Machine-learning estimates, not calculations

formula & functional & remark & work of separation [J/m²] \\
\hline
Cmcm BaPd(010) on P6/mmm TiB2(10-11) & ML-estimated r²SCAN+rVV10 & - & 1.32 \\
TaSi2(0001) grown on hexagonal MoS2(0001) & ML-estimated r²SCAN+rVV10 & this method failed a lab check: work of separation & 0.75 \\
ThN(100) grown on CaZnF4(001) & ML-estimated r²SCAN+rVV10 & this method failed a lab check: work of separation & 1.51 \\
Ti2GaN(10-11) grown on WC(10-11) & ML-estimated r²SCAN+rVV10 & - & 3.55 \\
YSb(100) grown on RbNdS2(10-14) & ML-estimated r²SCAN+rVV10 & this method failed a lab check: work of separation & 0.89 \\
Pmmn CuTe(001) on R-3m AgScO2(01-12) & ML-estimated r²SCAN+rVV10 & this method failed a lab check: work of separation & 0.38 \\
PbBrF(001) grown on PdS(001) & ML-estimated r²SCAN+rVV10 & - & 0.34 \\
P-4m2 InGaSb2(100) [zincblende (110)] on P63mc InN(11-20) & ML-estimated r²SCAN+rVV10 & - & 1.34 \\